Machine-learning estimates for known or invented materials:

| Formula | Theory | Remark | Electron barrier from the first layer into the second [eV] |
|---|---|---|---|
| interface of β-(InxGa1−x)2O3 (x = 0.25) with β-(AlxGa1−x)2O3 (x = 0.125) grown on β-In0.25Ga1.75O3(001) | an ML model of a dielectric-dependent hybrid + SOC | this method failed a lab check | 0.40 |
| interface of β-(AlxGa1−x)2O3 (x = 0.375) with β-(AlxGa1−x)2O3 (x = 0.625) grown on β-Al0.5Ga1.5O3(001) | an ML model of a dielectric-dependent hybrid + SOC | this method failed a lab check | 0.48 |